Surrogate-model predictions for known or invented materials (not calculations)

| Compound | Space group | Method | Shear elastic modulus [GPa] |
|---|---|---|---|
| Pd16Ag21Sr3 | Cm | ML-r²SCAN | 34.6 |
| RuAlBa2O6 | Fm-3m | ML-r²SCAN | 106 |
| Ba3Si2N4 | Imma | ML-r²SCAN | 30.6 |
| BaNi2Te | P-6m2 | ML-PBEsol | 26.3 |